Learned estimates of DFT results (not first-principles results)

1L MoS2 supported on Ti (10-11) by ML-r2SCAN+rVV10 → work of adhesion W_adh for rigid separation 3.86 J/m2
1L GeSe supported on HfSiS by ML-r2SCAN+rVV10 → work of adhesion W_adh for rigid separation 0.36 J/m2
1L HfSe2 supported on Y (10-10) by ML-r2SCAN+rVV10 → work of adhesion W_adh for rigid separation 2.08 J/m2
1L SnO supported on PtTe by ML-r2SCAN+rVV10 → work of adhesion W_adh for rigid separation 0.28 J/m2
1L InSe supported on PdTe2 by ML-r2SCAN+rVV10 → work of adhesion W_adh for rigid separation 0.28 J/m2
1L SnSe supported on PdTe2 by ML-r2SCAN+rVV10 → work of adhesion W_adh for rigid separation 0.43 J/m2
1L α-In2Se3 (octahedral In down) supported on Ag (111) by ML-r2SCAN+rVV10 → work of adhesion W_adh for rigid separation 0.87 J/m2
1L α-In2Se3 (tetrahedral In down) supported on NbN (100) by ML-r2SCAN+rVV10 → work of adhesion W_adh for rigid separation 1.47 J/m2
1L BiOCl supported on Pt (111) by ML-r2SCAN+rVV10 → work of adhesion W_adh for rigid separation 0.46 J/m2
1L SnS2 supported on Al (100) by ML-r2SCAN+rVV10 → work of adhesion W_adh for rigid separation 7.55 J/m2
monolayer GeS on Ru(10-10) by ML-r2SCAN+rVV10 → work of adhesion W_adh for rigid separation 3.76 J/m2
1L WSi2N4 supported on PtTe by ML-r2SCAN+rVV10 → work of adhesion W_adh for rigid separation 0.30 J/m2
1L SnO supported on CuZn (110) by ML-r2SCAN+rVV10 → work of adhesion W_adh for rigid separation 0.91 J/m2
1L GeS supported on Ga (010) by ML-r2SCAN+rVV10 → work of adhesion W_adh for rigid separation 1.12 J/m2
monolayer phosphorene on Ru(10-11) by ML-r2SCAN+rVV10 → work of adhesion W_adh for rigid separation 4.95 J/m2
monolayer BiOCl on Au(111) by ML-r2SCAN+rVV10 → work of adhesion W_adh for rigid separation 0.38 J/m2
1L HfS2 supported on Re (0001) by ML-r2SCAN+rVV10 → work of adhesion W_adh for rigid separation 1.43 J/m2
1L HfS2 supported on PdBi2 by ML-r2SCAN+rVV10 → work of adhesion W_adh for rigid separation 0.41 J/m2
1L ZrS3 supported on ZrSiSe by ML-r2SCAN+rVV10 → work of adhesion W_adh for rigid separation 0.30 J/m2
1L WS2 supported on Ir (100) by ML-r2SCAN+rVV10 → work of adhesion W_adh for rigid separation 1.66 J/m2
monolayer SnS2 on Sb(0001) by ML-r2SCAN+rVV10 → work of adhesion W_adh for rigid separation 0.28 J/m2
1L SnO supported on Mg (0001) by ML-r2SCAN+rVV10 → work of adhesion W_adh for rigid separation 0.30 J/m2
1L SnO supported on IrO2 (110) by ML-r2SCAN+rVV10 → work of adhesion W_adh for rigid separation 2.11 J/m2
monolayer ZrS2 on AuAl2(111) by ML-r2SCAN+rVV10 → work of adhesion W_adh for rigid separation 1.03 J/m2